Estimated by a model fitted to DFT

Compound	Functional	Remark	Result
Al(111) bonded to CaTiO$_3$(001)	surrogate r2SCAN+rVV10	this method failed a lab check: a work of adhesion's change between two substrates	interfacial cleavage energy 1.12 J/m²
tetragonal GeO$_2$(100) grown on rhombohedral MoS$_2$(0001)	surrogate r2SCAN+rVV10	-	work of separation (WoS) 0.32 J/m²